# Output of a DFT surrogate for possibly hypothetical materials (not simulated directly)

Within an ML model of a dielectric-dependent hybrid + spin-orbit coupling, a β-AlGaO₃/β-(Al₀.₇₅In₀.₂₅)₂O₃ heterostructure, strained to β-In₂O₃ (001) (remark: this method failed a lab check) is found to have a valence band lineup (first layer measured from the second layer) of 0.26 eV. Np₂AuI₈ (R-3m) was studied in ML-r2SCAN+rVV10, where its predicted band gap equals 0.00 eV. a (010)-oriented FeMn₃ surface (Pmmm) was studied in ML-r²SCAN, where its ΔE_H* (r2SCAN) equals -0.73 eV. LaTe (100)/CoCr₂O₄ (100) was studied in ML-r2SCAN+rVV10 with HSE06 band edges (remark: this method failed a lab check), where its n-type Schottky barrier height equals 1.68 eV.